ML-r2SCAN meta-GGA gives triclinic N12TaTi8VW2 (P1, no. 1) a shear modulus μ of 182 GPa.

ML-HSE06 hybrid DFT predicts that Ba2Ir(OH)8 (P21/c) has a predicted E_g of 2.2 eV.

ML-HSE06 hybrid DFT gives rhombohedral In2Te6Zn3 (R3, no. 146) a predicted E_g of 1.7 eV.

ML-r2SCAN+rVV10 gives trigonal AsGaSe (P-3m1, no. 164) (remark: without LO-TO splitting) a highest phonon wavenumber at q = 0 (without LO–TO splitting) of 307 cm-1.

ML-r2SCAN with HSE06 band edges gives the Gd_{Ba} defect in rhombohedral Al2B2BaO7 (R32, no. 155) (in the growth that favours it most) (remark: further charges may be stable) a defect formation enthalpy with the Fermi energy at midgap of 1.0 eV.

ML-HSE06 hybrid DFT gives the Cl_{O} defect in tetragonal tricadmium silicate (Cd3SiO5) (P4/nmm, no. 129) (remark: further charges may be stable) an E(+/0) - E_VBM of 2.5 eV.

ML-r2SCAN+rVV10 gives amorphous PbO-TeO$_2$-Al$_2$O$_3$-Bi$_2$O$_3$ (molar ratio 44.4:38.6:8.8:8.2) (remark: a learned potential made the glass) an energy of formation of -1.5 eV atom⁻¹.

ML-r2SCAN meta-GGA gives Sr2Al2HfO7 (P-3m1) a m_h of 2.2 m_e.